Estimated by a model fitted to DFT

Crystal & Symmetry & System & Method & Remark & Result \\
\hline
monoclinic ZrO2 & P21/c & Ge on Zr's site next to interstitial Be & estimated HSE06 & shallow levels aren't counted & (0/2-) transition level above the valence band 4.82 eV \\
A-type lanthana & - & nearest-neighbor H_i–Cl_i pair & ML-predicted HSE06 & shallow levels aren't counted & (2+/0) transition level above the valence band 2.37 eV \\
alpha-aluminum oxide & No. 167 & nearest-neighbor Fe_i–B_Al pair & estimated HSE06 & shallow levels aren't counted & (2+/+) double donor level above the valence band 3.42 eV \\
hafnon (hafnium silicate) & - & nearest-neighbor P_Hf–C_O pair & ML-predicted HSE06 & shallow levels aren't counted & (5+/3+) transition level above the valence band 1.8 eV \\